Machine-learning estimates, not calculations

Calculations on Fm-3m Al(100) on Pm-3m ThRh3(100) with estimated r²SCAN+rVV10 yield an interfacial work of separation of 6.36 J/m^2. With estimated r²SCAN+rVV10, we obtain for Au (001) on top of Ta-terminated Ta2N (10−11) (remark: this method has passed no lab check, and failed one on pairs that react) an interfacial work of separation of 4.18 J/m^2. Calculations on P-6m2 MoP(0001) on P63/mmc Ho(10-11) with estimated r²SCAN+rVV10 yield an interfacial work of separation of 3.94 J/m^2. Calculations on Ti5Si3 (10-10) [P63/mcm] grown on ErSb (100) [Fm-3m] with estimated r²SCAN+rVV10 yield an interfacial work of separation of 2.34 J/m^2. Calculations on Re(0001) on CoSi2(110) (fluorite structure) with estimated r²SCAN+rVV10 (remark: this method has passed no lab check, and failed one on pairs that react) yield an interfacial work of separation of 4.59 J/m^2. Calculations on PdSb2 (100) [Pa-3] grown on Cu3Au (111) [Pm-3m] with estimated r²SCAN+rVV10 yield an interfacial work of separation of 1.74 J/m^2. Calculations on Hf3AlN (001) [Cmcm] grown on Al (111) [Fm-3m] with estimated r²SCAN+rVV10 yield an interfacial work of separation of 2.65 J/m^2. With estimated r²SCAN+rVV10, we obtain for VN (100) [Fm-3m] grown on V (110) [Im-3m] an interfacial work of separation of 4.39 J/m^2. Calculations on Ir3Ge7 (100) [Im-3m] grown on Fe (100) [Im-3m] with estimated r²SCAN+rVV10 yield an interfacial work of separation of 3.95 J/m^2. Calculations on Sc (0001) on top of Ti2N (110) with estimated r²SCAN+rVV10 (remark: this method has passed no lab check, and failed one on pairs that react) yield an interfacial work of separation of 2.77 J/m^2. Calculations on Ag (110) [Fm-3m] grown on Ta3B2 (100) [P4/mbm] with estimated r²SCAN+rVV10 yield an interfacial work of separation of 2.69 J/m^2. With estimated r²SCAN+rVV10, we obtain for PdSi (101) [Pnma] grown on BaS3 (101) [P-421m] (remark: this method failed a lab check: work of separation) an interfacial work of separation of 1.03 J/m^2.